Values estimated by a neural network for possibly hypothetical materials

We ran ML-r2SCAN+rVV10 with HSE06 band edges on IrTe2/monolayer PtSe2 (remark: this method failed a lab check) and found that its ΦBn is 0.8 eV.
We ran an ML model of a learned potential on amorphous SiAsS (atomic ratio Si:As:S = 31:29:40) and found that its dens. is 2.4 g cm⁻³.
When amorphous Hf18.7Y11.8Ta4.2O65.4 is calculated with ML-r2SCAN+rVV10 (remark: a learned potential made the glass), the E_form is -3.7 eV per atom.
We ran ML-DFT-r2SCAN on KSr3(CO3)4 (space group Amm2, orthorhombic) and found that its Drude plasma frequency is 0.6 eV.
We ran ML-r2SCAN+rVV10 with HSE06 band edges on rhombohedral CaPtF6(01-12)/hexagonal MgMoN2(0001) and found that its valence band offset Ev(CaPtF6) − Ev(MgMoN2) is -3.6 eV.
We ran ML-r2SCAN+rVV10 on P-62m TaN(10-11) on Pnma MgB4(100) (remark: this method failed a lab check) and found that its work per unit area to separate the interface into two free surfaces is 2.1 J/m^2.
When monolayer WSe2 on Ni(110) is calculated with ML-r2SCAN+rVV10, the unrelaxed work of separation W_sep is 1.2 J/m^2.
We ran ML-DFT-r2SCAN on the (001) surface of K8BeSiHg3Ge3Te16 (space group P-1) and found that its ionization energy is 4.7 eV.
When Hf3Ca on an a-Al2O3 substrate, with 4.5 interfacial O atoms per nm² is calculated with ML-DFT-r2SCAN (remark: a learned potential made the glass), the unrelaxed work of separation is 2.8 J/m^2.
We ran ML-DFT-r2SCAN on the Y3Au2/AlN(10-10) metal-semiconductor junction and found that its energy per unit interface area is 1.0 J/m^2.
When Al5SbAs4 (space group I-4) is calculated with ML-r2SCAN+rVV10, the bulk modulus K is 72 GPa.
When CdIn3AsSe4 (space group C2/m, monoclinic) is calculated with ML-r2SCAN+rVV10, the effective mass of a hole (m*h) is 0.7 m_0.